Task: estimate the ML-r2SCAN+U+rVV10 result for MgS$_2$O$_4$(1 0 0) surface in Fd-3m.
Answer: E$_{vac}$ − E$_{VBM}$ 6.41 eV

Task: estimate the ML-r²SCAN result for KAuRu$_2$Se$_2$S$_2$ in P2.
Answer: predicted band gap E$_g$ 0.52 eV

Task: estimate the ML-r2SCAN+rVV10 result for amorphous Fe43Ti31Al26 oxide (remark: a learned potential made the glass).
Answer: dens. 4.21 g/cc

Q: What does ML-r2SCAN with HSE06 band edges give for As vacancy in BiSnAsO6 in P-31c (in the growth that favours it most) (remark: further charges may be stable)?
A: The defect formation energy at mid-gap is 4.89 eV.

Q: What does ML-DD-RSH-CAM give for a selenium substitutional on arsenic ($\mathrm{Se_{As}}$) in diarsenic trisulfide (As$_2$S$_3$) in P2$_1$/c (remark: further charges may be stable)?
A: The (+1/0) donor level above the valence band is 1.58 eV.

Q: What does ML-r2SCAN+D3 give for amorphous As$_{0.53}$Sb$_{0.23}$Se$_{0.24}$ (remark: a learned potential made the glass)?
A: The predicted band gap (tail states excluded) is 1.22 eV.

Q: What does ML-r2SCAN+U give for Li$_5$V$_2$CuO$_8$ in P2/m?
A: The shear modulus μ is 43.4 GPa.

Q: What does ML-r2SCAN with HSE06's shift give for amorphous Si46Li33Zr21 oxide (remark: a learned potential made the glass; this method failed a lab check)?
A: The predicted band gap energy by the Tauc method is 5.82 eV.